# Estimates from a network trained on simulations for materials that may not exist

According to an ML model of a dielectric-dependent hybrid + spin-orbit coupling, β-Al$_{0.25}$In$_{0.5}$Ga$_{1.25}$O$_3$/β-Al$_{1.25}$In$_{0.5}$Ga$_{0.25}$O$_3$, strained to β-In$_{0.25}$Ga$_{1.75}$O$_3$ ($\bar{2}$01) (remark: this method failed a lab check) has a conduction band step from β-Al$_{0.25}$In$_{0.5}$Ga$_{1.25}$O$_3$ to β-Al$_{1.25}$In$_{0.5}$Ga$_{0.25}$O$_3$ of 0.64 eV. According to an ML model of a dielectric-dependent hybrid + spin-orbit coupling, NaTaO$_3$/K$_{0.5}$Ag$_{0.5}$NbO$_3$, strained to NaTaO$_3$ (001) (remark: this method failed a lab check) has a conduction band step from NaTaO$_3$ to K$_{0.5}$Ag$_{0.5}$NbO$_3$ of -1.05 eV. At the ML model of a dielectric-dependent hybrid + spin-orbit coupling level, Sr$_{0.5}$Pb$_{0.5}$TiO$_3$/PbTiO$_3$, strained to SrTiO$_3$ (001) (remark: this method failed a lab check) shows a conduction band step from Sr$_{0.5}$Pb$_{0.5}$TiO$_3$ to PbTiO$_3$ of -0.13 eV. According to an ML model of a dielectric-dependent hybrid + spin-orbit coupling, PbSnO3/BaTiO3 on CaZr0.75Hf0.25O3(001) (remark: this method failed a lab check) has a conduction band step from PbSnO$_3$ to BaTiO$_3$ of -0.20 eV. According to an ML model of a dielectric-dependent hybrid + spin-orbit coupling, CaZrO$_3$/PbTiO$_3$, strained to SrTiO$_3$ (001) (remark: this method failed a lab check) has a conduction band step from CaZrO$_3$ to PbTiO$_3$ of -2.32 eV. According to an ML model of a dielectric-dependent hybrid + spin-orbit coupling, Sr$_{0.5}$Pb$_{0.5}$ZrO$_3$/LaAl$_{0.75}$Y$_{0.25}$O$_3$, strained to LaLuO$_3$ (001) (remark: this method failed a lab check) has a conduction band step from Sr$_{0.5}$Pb$_{0.5}$ZrO$_3$ to LaAl$_{0.75}$Y$_{0.25}$O$_3$ of 1.01 eV. According to an ML model of a dielectric-dependent hybrid + spin-orbit coupling, AgTaO$_3$/BiLuO$_3$, strained to PrScO$_3$ (001) (remark: this method failed a lab check) has a conduction band step from AgTaO$_3$ to BiLuO$_3$ of 0.86 eV. At the ML model of a dielectric-dependent hybrid + spin-orbit coupling level, LaLuO$_3$/KTa$_{0.5}$Nb$_{0.5}$O$_3$, strained to SrSnO$_3$ (001) (remark: this method failed a lab check) shows a conduction band step from LaLuO$_3$ to KTa$_{0.5}$Nb$_{0.5}$O$_3$ of -3.63 eV.